formula; space group; theory; worst-axis ρ0λ [×10⁻¹⁶ Ω m²]
monoclinic Ca₂InZnN; No. 11; ML-r2SCAN meta-GGA; 151
hexagonal LaSiAl; No. 189; ML-r2SCAN meta-GGA; 64
trigonal Zr₃InAg₅Ru₆Rh₅; No. 157; ML-r2SCAN meta-GGA; 31.5
Ba2Ni5Sn4; C2/m; ML-r2SCAN meta-GGA; 40.9
Ba2CuAsN; P21/m; ML-r2SCAN meta-GGA; 238
orthorhombic KCdCo₂Au; No. 24; ML-r2SCAN meta-GGA; 52
rhombohedral LaMgCu₄Al₂; No. 166; ML-r2SCAN meta-GGA; 21.2
hexagonal Sc₂VCu₆; No. 191; ML-r2SCAN meta-GGA; 24.3
CaFe2Ge2; I4/mmm; ML-r2SCAN meta-GGA; 48.1
tetragonal PdPt₂AlSi; No. 129; ML-r2SCAN meta-GGA; 18.5
HfSc2B6; P6/mmm; ML-r2SCAN meta-GGA; 13.7
Cr5Pt6Zn; Immm; ML-r2SCAN meta-GGA; 24.7